Estimates from a network trained on simulations for known or invented materials (not first-principles results).

Calculations on ordered Ta0.5Nb1.5Y [Cmmm] with ML-DFT (r2SCAN) yield a reflectance at 550 nm of 54 %. Calculations on Hf3Ti9MnGe3Ru10 [Cmce] with ML-DFT (r2SCAN) yield a reflectance at 550 nm of 56 %. With ML-DFT (r2SCAN), we obtain for Mg6Sc2Si15Pt12Au5 [Pm] a reflectance at 550 nm of 47 %. Calculations on La2Ru2Ga [C2/c] with ML-DFT (r2SCAN) yield a reflectance at 550 nm of 55 %. With ML-DFT (r2SCAN), we obtain for Mg3Sn4Ge4 [Immm] a reflectance at 550 nm of 68 %. Calculations on MgPt2Ge [Cmcm] with ML-DFT (r2SCAN) yield a reflectance at 550 nm of 53 %. Calculations on Ir9InTe2 [P4/mmm] with ML-DFT (r2SCAN) yield a reflectance at 550 nm of 62 %. With ML-DFT (r2SCAN), we obtain for ScNi2Nb4 [P4/mmm] a reflectance at 550 nm of 59 %. Calculations on Y10In6Ag5Sn15Au4 [I4mm] with ML-DFT (r2SCAN) yield a reflectance at 550 nm of 60 %. With ML-DFT (r2SCAN), we obtain for Ca2Ir3 [Cm] a reflectance at 550 nm of 53 %. With ML-DFT (r2SCAN), we obtain for Fe2Ca [Cmcm] a reflectance at 550 nm of 51 %. With ML-DFT (r2SCAN), we obtain for CaYAg2Ge4Rh8 [Amm2] a reflectance at 550 nm of 53 %. Calculations on Ti3Zn [P4/mmm] with ML-DFT (r2SCAN) yield a reflectance at 550 nm of 55 %. Calculations on V2S [P4/nmm] with ML-r²SCAN+rVV10 yield a reflectance at 550 nm of 51 %. With ML-DFT (r2SCAN), we obtain for Ca2NiZn5 [Cmcm] a reflectance at 550 nm of 70 %. With ML-DFT (r2SCAN), we obtain for ScCuGa [Pnma] a reflectance at 550 nm of 48 %. With ML-DFT (r2SCAN), we obtain for Sc6Mo3Pd8Pt9 [P1] a reflectance at 550 nm of 56 %. Calculations on PrAu2Fe2 [I4/mmm] with ML-DFT (r2SCAN) yield a reflectance at 550 nm of 55 %. Calculations on ZrMoMn4 [F-43m] with ML-DFT (r2SCAN) yield a reflectance at 550 nm of 55 %. With ML-DFT (r2SCAN), we obtain for CuAg5Au2 [C222_1] a reflectance at 550 nm of 84 %. Calculations on Y2Pt3AgGa4 [P-4m2] with ML-DFT (r2SCAN) yield a reflectance at 550 nm of 57 %. Calculations on Sc2N3 [I-43d] with ML-DFT (r2SCAN) yield a reflectance at 550 nm of 30 %. Calculations on Mo2CuFe5 [P4/mmm] with ML-DFT (r2SCAN) yield a reflectance at 550 nm of 58 %. Calculations on CeZnAl2 [Cmcm] with ML-DFT (r2SCAN) yield a reflectance at 550 nm of 57 %. Calculations on Ba6Sr10Al15Pd5 [P4mm] with ML-DFT (r2SCAN) yield a reflectance at 550 nm of 52 %. Calculations on YScAg2 [Amm2] with ML-DFT (r2SCAN) yield a reflectance at 550 nm of 55 %. With ML-r²SCAN+rVV10, we obtain for La2Y6Te2Pb2C5 [P2/m] a reflectance at 550 nm of 37 %. With ML-DFT (r2SCAN), we obtain for Sc2NbZnGa2Mo4 [P-4m2] a reflectance at 550 nm of 57 %. Calculations on La2Cu4RuNi3 [P-4m2] with ML-DFT (r2SCAN) yield a reflectance at 550 nm of 59 %. With ML-DFT (r2SCAN), we obtain for Ti5GaCo3 [P6_3/mcm] a reflectance at 550 nm of 55 %. Calculations on Dy4C2O [R-3m] with ML-DFT (r2SCAN) yield a reflectance at 550 nm of 34 %. Calculations on Rh2IrPt [R-3m] with ML-DFT (r2SCAN) yield a reflectance at 550 nm of 79 %.